# Values estimated by a neural network for possibly hypothetical materials

| formula | symmetry | theory | remark | result |
|---|---|---|---|---|
| tetragonal MgZrMoO₆ | P4₂nm, tetragonal | ML-r2SCAN+U shifted to the HSE06 gap | - | direct optical absorption onset E_onset at 1 μm⁻¹ 3.37 eV |
| monoclinic Ca₂Au₂Zn₃ | C2/m, monoclinic | ML-DFT (r2SCAN) | probably metallic, and in good metals electrons carry most of the heat | κ_L,min 0.526 W m⁻¹ K⁻¹ |